Estimated by a model fitted to DFT

Within estimated HSE06, S occupying one C site directly beside the K_i defect in 4H-SiC [P63mc] is found to have a binding energy (positive if they attract) (Fermi level at mid-gap) of -0.93 eV.
Within ML-HSE06, the Ni_i defect and one Ti atom in place of a host Ga atom side by side in wurtzite GaN [P63mc] (remark: shallow levels aren't counted) is found to have a +3/+2 ionization level above the VBM of 0.2 eV.
La occupying one Hf site with the Se-on-O substitution as its nearest neighbour in monoclinic HfO2 [P21/c] was studied in ML-predicted HSE06, where its binding energy for all-neutral constituents equals 1.62 eV.
Within ML-estimated HSE06, a single K atom replacing Si in the first coordination shell of As occupying one Si site in alpha-quartz SiO2 [P3221] is found to have a stabilization energy of the pair in As_Si(+1) + K_Si(-2) → As_Si–K_Si(-1) of 2.56 eV.
Within surrogate HSE06, carbon replacing an aluminum atom paired with silicon in place of one aluminum atom in wurtzite AlN [P63mc] (remark: shallow levels aren't counted) is found to have a +1/0 level relative to the VBM of 3.56 eV.
C on O's site next to interstitial vanadium (V, which isn't a vacancy) in beta-Ga2O3 [C2/m] was studied in surrogate hybrid DFT (HSE06), where its E_b ((C_O-vanadium_i)⁺ formed from C_O⁰ + vanadium_i⁺, energy cost of separating the pair) equals 1.78 eV.
Ti substituting for Zr paired with a Cu interstitial in monoclinic ZrO2 [P21/c] was studied in surrogate HSE06 (remark: shallow levels aren't counted), where its thermodynamic charge transition level (+3/+2) from the valence band equals 0.64 eV.
A complex of an O_Si substitution and Sb on the Si site in silicon was studied in ML-predicted HSE06, where its fixed-charge binding energy for O_Si(-1) + Sb_Si(+1) + e⁻ → O_Si–Sb_Si(-1) equals 1.58 eV.
Within surrogate HSE06, P at a site normally held by B and interstitial F side by side in BN [F-43m] is found to have a defect-pair binding energy for P_B(0) + F_i(-1) → P_B–F_i(-1) of 1.2 eV.
Within ML-estimated HSE06, a complex of Zn on the Al site and interstitial Cr in α-Al2O3 (remark: shallow levels aren't counted) is found to have an energy of the +2/+1 transition above the valence band top of 2.19 eV.
A complex of one Ga atom in place of a host W atom and Co at an interstitial site at nearest-neighbour separation in 2H-WSe2 [P63/mmc] was studied in ML-estimated HSE06, where its Fermi-level-dependent binding energy at mid-gap equals 1.06 eV.
Within ML-estimated HSE06, Al on Mo's site next to interstitial Na in 2H-MoS2 is found to have a binding energy evaluated at the valence band's top of 0.41 eV.
Mo_i in charge state +1 in zinc-blende GaSb was studied in ML-r2SCAN, where its diffusion barrier equals 0.87 eV.
Within ML-HSE06, the first-neighbour pair formed by Pt on the Ge sublattice and the Bi_Ge substitutional defect in germanium (remark: shallow levels aren't counted) is found to have an energy of the 0/-1 transition above the valence band top of 0.4 eV.
The nearest-neighbour pair of one Cu atom in an interstitial position and one La atom in place of a host Hf atom in hafnon, HfSiO4 was studied in ML-estimated HSE06, where its stabilization energy of the pair in La_Hf(-1) + Cu_i(+1) → La_Hf–Cu_i(0) equals 0.57 eV.
Mn on Cd's site next to interstitial Co in zinc-blende CdTe [F-43m] was studied in estimated HSE06 (remark: shallow levels aren't counted), where its +1/0 charge-state transition energy above the VBM equals 0.92 eV.
Within ML-HSE06, one F atom in an interstitial position and Si at a site normally held by In side by side in zinc-blende InP [F-43m] is found to have a charge-conserving binding energy for Si_In(+1) + F_i(-1) → Si_In–F_i(0) of 0.5 eV.
Within surrogate HSE06, Cl on C's site next to Ge on C's site in diamond (remark: shallow levels aren't counted) is found to have a 0/-1 charge-state transition energy above the VBM of 4.11 eV.
Diffusing Te interstitials in the +2 charge state in litharge-type SnO was studied in ML-predicted r2SCAN, where its hopping barrier for long-range diffusion equals 0.86 eV.
Within estimated HSE06, substitutional Si on the Hf site next to substitutional Cu on the Zr site in HfZrO4 [Pc] (an ordered alloy) (remark: shallow levels aren't counted) is found to have a location of ε(0/-1) above the valence band edge of 1.18 eV.